Estimated by a model fitted to DFT

Crystal	Space group	Case	Method	Remark	Result
rutile GeO2	P42/mnm	Na on Ge's site next to Zr on Ge's site	ML-hybrid DFT (HSE06)	shallow levels aren't counted	ε(0/−1) − E$_v$ 0.77 eV
monoclinic ZrO2	P21/c	La on Zr's site next to interstitial Li	surrogate hybrid DFT (HSE06)	shallow levels aren't counted	ε(+1/0) − E$_v$ 0.6 eV
zinc-blende GaAs	F-43m	S on As's site next to interstitial Na	ML-predicted hybrid DFT (HSE06)	-	pairing energy (positive = bound) for (S$_{\mathrm{As}}$–Na$_{\mathrm{i}}$)$^{••}$ from S$_{\mathrm{As}}^{•}$ + Na$_{\mathrm{i}}^{•}$ -0.42 eV
polar orthorhombic hafnium dioxide	Pca2$_1$	Ta–Cr defect pair (Ta$_{\mathrm{Hf}}$–Cr$_{\mathrm{i}}$)	ML-hybrid DFT (HSE06)	shallow levels aren't counted	E$_c$ − ε(−4/−5) 0.41 eV
zincblende SiGe	-	O–vacancy defect pair (O$_{\mathrm{Ge}}$–V$_{\mathrm{Ge}}$), an ordered alloy	ML-estimated hybrid DFT (HSE06)	shallow levels aren't counted	E$_c$ − ε(0/−1) 0.48 eV
wurtzite zinc monoxide	-	vacancy–N defect pair (V$_{\mathrm{Zn}}$–N$_{\mathrm{i}}$)	ML-hybrid DFT (HSE06)	shallow levels aren't counted	ε(0/−1) − E$_v$ 1.65 eV
anatase titanium(IV) oxide	I4$_1$/amd	Be–vacancy pair moving on the Ti sublattice, -6 charge state	ML-predicted hybrid DFT (HSE06)	-	migration barrier 1.93 eV
4H-carborundum	P6$_3$mc	As–N defect pair (As$_{\mathrm{C}}$–N$_{\mathrm{i}}$)	ML-hybrid DFT (HSE06)	-	pairing energy (positive = bound) for (As$_{\mathrm{C}}$–N$_{\mathrm{i}}$)$^{×}$ from As$_{\mathrm{C}}^{•}$ + N$_{\mathrm{i}}$′ 0.38 eV
hexagonal gallium mononitride	-	Sn–Ta defect pair (Sn$_{\mathrm{Ga}}$–Ta$_{\mathrm{Ga}}$)	estimated hybrid DFT (HSE06)	shallow levels aren't counted	ε(+2/+1) − E$_v$ 2.46 eV
α-quartz silicon(IV) oxide	P3$_2$21	Ca–F defect pair (Ca$_{\mathrm{Si}}$–F$_{\mathrm{i}}$)	ML-estimated hybrid DFT (HSE06)	-	pairing energy (positive = bound) for (Ca$_{\mathrm{Si}}$–F$_{\mathrm{i}}$)′′ from Ca$_{\mathrm{Si}}$′ + F$_{\mathrm{i}}$′ 0.59 eV
bixbyite yttrium(III) oxide	Ia-3	W–vacancy pair moving on the Y sublattice, neutral	ML-predicted hybrid DFT (HSE06)	-	migration barrier 3.1 eV
c-boron nitride	-	F–K defect pair (F$_{\mathrm{i}}$–K$_{\mathrm{i}}$)	ML-hybrid DFT (HSE06)	-	pairing energy (positive = bound) for neutral defects 5.79 eV
hexagonal lanthanum(III) oxide	P-3m1	Fe–I defect pair (Fe$_{\mathrm{La}}$–I$_{\mathrm{O}}$)	ML-hybrid DFT (HSE06)	-	pairing energy (positive = bound) for neutral defects 3.5 eV
HfSiO$_4$ (hafnium(IV) silicate)	I4$_1$/amd	W–vacancy defect pair (W$_{\mathrm{Si}}$–V$_{\mathrm{Si}}$)	ML-estimated hybrid DFT (HSE06)	-	pairing energy (positive = bound) for neutral defects 3.82 eV
C (carbon)	Fd-3m	Be–Li defect pair (Be$_{\mathrm{C}}$–Li$_{\mathrm{i}}$)	ML-hybrid DFT (HSE06)	shallow levels aren't counted	ε(+1/0) − E$_v$ 0.37 eV
Al2O3	R-3c	Mn migration by the vacancy mechanism, corundum, on Al's site, paired with a vacancy of Al, charge -3	ML-predicted DFT (r2SCAN)	-	migration barrier 2.45 eV
HfZrO$_4$ (hafnium zirconate)	Pc	Br–Ta defect pair (Br$_{\mathrm{O}}$–Ta$_{\mathrm{Zr}}$), an ordered alloy	estimated hybrid DFT (HSE06)	-	pairing energy (positive = bound) for (Br$_{\mathrm{O}}$–Ta$_{\mathrm{Zr}}$)′′′ from Br$_{\mathrm{O}}$′ + Ta$_{\mathrm{Zr}}$′′ 1.04 eV
β-gallia	C2/m	Li–Mo defect pair (Li$_{\mathrm{Ga}}$–Mo$_{\mathrm{Ga}}$)	surrogate hybrid DFT (HSE06)	-	pairing energy (positive = bound) for neutral defects 4.15 eV
diamond-cubic elemental silicon	Fd-3m	Zr hopping between interstitial positions, +2 charge state	estimated hybrid DFT (HSE06)	-	migration barrier 1.77 eV
Si2N2O	Cmc21	Mg on Si's site next to Sc on Si's site	ML-hybrid DFT (HSE06)	-	pairing energy (positive = bound) for neutral defects 1.22 eV
zincblende gallium monophosphide	F-43m	Mg–Co defect pair (Mg$_{\mathrm{Ga}}$–Co$_{\mathrm{i}}$)	ML-predicted hybrid DFT (HSE06)	-	pairing energy (positive = bound) for (Mg$_{\mathrm{Ga}}$–Co$_{\mathrm{i}}$)′ from Mg$_{\mathrm{Ga}}$′ + Co$_{\mathrm{i}}^{×}$ 0.24 eV
wurtzite AlN	P63mc	Li on Al's site next to Mo on Al's site	estimated hybrid DFT (HSE06)	-	pairing energy (positive = bound) for (Li$_{\mathrm{Al}}$–Mo$_{\mathrm{Al}}$)$^{×}$ from Li$_{\mathrm{Al}}$′′ + Mo$_{\mathrm{Al}}^{••}$ 2.3 eV
rhombohedral perovskite lanthanum aluminum oxide	-	Li–Na defect pair (Li$_{\mathrm{Al}}$–Na$_{\mathrm{La}}$)	ML-hybrid DFT (HSE06)	-	pairing energy (positive = bound) for (Li$_{\mathrm{Al}}$–Na$_{\mathrm{La}}$)′′′′ from Li$_{\mathrm{Al}}$′′ + Na$_{\mathrm{La}}$′′ -0.63 eV
GaSb	F-43m	Ti migration by the interstitial mechanism, zinc-blende, charge 0	ML-DFT (r2SCAN)	-	migration barrier 1.13 eV